# Predictions of a model fitted to DFT for real and hypothetical materials

Os$_3$Al on an a-Al$_2$O$_3$ substrate / ML-r2SCAN (remark: a learned potential made the glass; this method failed a lab check) / WF_eff: 4.23 eV
amorphous Hf77Al14Fe9 oxide / ML-r2SCAN with HSE06's shift (remark: a learned potential made the glass; this method failed a lab check) / estimated optical gap E$_{opt}$ from Tauc extrapolation: 4.71 eV